Estimated by a model fitted to DFT

- Pm-3m ZrRh3(100) on I-42d ZnSnP2(110): estimated r2SCAN+rVV10 (remark: this method failed a lab check: work of separation) work of separation per unit area 3.74 J/m^2